Machine-learning estimates, not calculations

Q: What does ML-r²SCAN+rVV10 give for face-centered cubic Rh(111) grown on cubic TiRu(100)?
A: The work of separation is 5.71 J/m².

Task: estimate the ML-r²SCAN+rVV10 result for Pd(111) on O-ended PdCoO2(0001) (delafossite structure) (remark: this method has passed no lab check, and failed one on pairs that react).
Answer: work of separation 2.92 J/m²

Q: What does ML-r²SCAN+rVV10 give for tetragonal FePt(001) grown on cubic perovskite RbGeI<sub>3</sub>(100) (remark: this method failed a lab check: work of separation)?
A: The work of separation is 1.28 J/m².

Q: What does ML-r²SCAN+rVV10 give for tetragonal TiAl<sub>3</sub>(101) grown on trigonal Zr<sub>5</sub>Te<sub>6</sub>(10-10)?
A: The work of separation is 1.88 J/m².

Q: What does ML-r²SCAN+rVV10 give for hexagonal Ho(0001) grown on rhombohedral KTbS<sub>2</sub>(10-14) (remark: this method failed a lab check: work of separation)?
A: The work of separation is 1.63 J/m².

Task: estimate the ML-r²SCAN+rVV10 result for cubic RuAl(100) grown on orthorhombic AuSn<sub>4</sub>(010).
Answer: work of separation 4.06 J/m²

Task: estimate the ML-r²SCAN+rVV10 result for hexagonal Ta<sub>4</sub>AlC<sub>3</sub>(0001) grown on fcc Cu(111).
Answer: work of separation 4.33 J/m²

Q: What does ML-r²SCAN+rVV10 give for hexagonal MoP(10-10) grown on orthorhombic PtGe(001)?
A: The work of separation is 1.98 J/m².

Task: estimate the ML-r²SCAN+rVV10 result for A15 Nb<sub>3</sub>Te(100) grown on tetragonal Mn<sub>2</sub>Au(001).
Answer: work of separation 3.45 J/m²

Q: What does ML-r²SCAN+rVV10 give for Ce(111) on Mo2N(101) (anti-anatase structure) (remark: this method has passed no lab check, and failed one on pairs that react)?
A: The work of separation is 3.71 J/m².

Q: What does ML-r²SCAN+rVV10 give for the Ca(111)/CuAl2-structured Ni<sub>2</sub>B(101) interface (remark: this method has passed no lab check, and failed one on pairs that react)?
A: The work of separation is 2.89 J/m².

Q: What does ML-r²SCAN+rVV10 give for γ-Ni(110) grown on orthorhombic P<sub>2</sub>O<sub>5</sub>(100) (remark: this method failed a lab check: work of separation)?
A: The work of separation is 0.57 J/m².

Q: What does ML-r²SCAN+rVV10 give for P63mc MoN(10-10) on P21/m ZrTe3(001)?
A: The work of separation is 0.81 J/m².

Task: estimate the ML-r²SCAN+rVV10 result for fcc Cu(110) grown on trigonal AgScSe<sub>2</sub>(10-10) (remark: this method failed a lab check: work of separation).
Answer: work of separation 1.58 J/m²

Task: estimate the ML-r²SCAN+rVV10 result for orthorhombic Sb<sub>2</sub>Se<sub>3</sub>(101) grown on trigonal CaCd<sub>2</sub>P<sub>2</sub>(10-11).
Answer: work of separation 0.48 J/m²

Task: estimate the ML-r²SCAN+rVV10 result for orthorhombic Na<sub>2</sub>S<sub>5</sub>(110) grown on cubic Rb<sub>2</sub>Se(110).
Answer: work of separation 0.55 J/m²

Task: estimate the ML-r²SCAN+rVV10 result for Co(0001) on C-ended W2C(110) (ζ-Fe2N structure) (remark: this method has passed no lab check, and failed one on pairs that react).
Answer: work of separation 3.54 J/m²

Q: What does ML-r²SCAN+rVV10 give for face-centered cubic Pb(111) grown on α-B<sub>6</sub>O(0001) (remark: this method failed a lab check: work of separation)?
A: The work of separation is 1.98 J/m².

Task: estimate the ML-r²SCAN+rVV10 result for trigonal Ta<sub>2</sub>C(01-11) grown on hexagonal LiO(10-10) (remark: this method failed a lab check: work of separation).
Answer: work of separation 4.83 J/m²

Q: What does ML-r²SCAN+rVV10 give for cubic InP(111)B grown on rhombohedral RbHoSe<sub>2</sub>(0001)?
A: The work of separation is 0.5 J/m².

Q: What does ML-r²SCAN+rVV10 give for R-3m NiCl2(0001) on I4/mmm Pr2O2Te(101)?
A: The work of separation is 0.3 J/m².

Task: estimate the ML-r²SCAN+rVV10 result for fcc Cu(100) grown on tetragonal Zr<sub>2</sub>Si(211).
Answer: work of separation 3.13 J/m²

Q: What does ML-r²SCAN+rVV10 give for MAX-phase V<sub>2</sub>GaC(0001) grown on β-Co(100)?
A: The work of separation is 5.64 J/m².

Task: estimate the ML-r²SCAN+rVV10 result for cubic HoTe(100) grown on B32 LiGa(111).
Answer: work of separation 0.8 J/m²

Task: estimate the ML-r²SCAN+rVV10 result for hexagonal TaB<sub>2</sub>(10-11) grown on tetragonal YPO<sub>4</sub>(110) (remark: this method failed a lab check: work of separation).
Answer: work of separation 0.65 J/m²

Task: estimate the ML-r²SCAN+rVV10 result for hexagonal TiSe(10-10) grown on cubic HfRu(110).
Answer: work of separation 2.26 J/m²

Task: estimate the ML-r²SCAN+rVV10 result for tetragonal FeF<sub>2</sub>(001) grown on tetragonal Ba<sub>2</sub>ZrO<sub>4</sub>(001).
Answer: work of separation 1.36 J/m²

Q: What does ML-r²SCAN+rVV10 give for In(101) on WSi2(110) (molybdenum disilicide structure) (remark: this method has passed no lab check, and failed one on pairs that react)?
A: The work of separation is 1.79 J/m².

Q: What does ML-r²SCAN+rVV10 give for tetragonal MoO<sub>2</sub>(101) grown on orthorhombic Zr<sub>3</sub>AlN(001)?
A: The work of separation is 3.25 J/m².

Task: estimate the ML-r²SCAN+rVV10 result for rutile-type IrO<sub>2</sub>(110) grown on ε-GaSe(0001) (remark: this method failed a lab check: work of separation).
Answer: work of separation 0.47 J/m²

Task: estimate the ML-r²SCAN+rVV10 result for the Cr(110)/CuAl2-structured Ta<sub>2</sub>Si(112) interface (remark: this method has passed no lab check, and failed one on pairs that react).
Answer: work of separation 4.09 J/m²

Q: What does ML-r²SCAN+rVV10 give for NaCl-type InTe(111) grown on tetragonal NbRu(101)?
A: The work of separation is 2.22 J/m².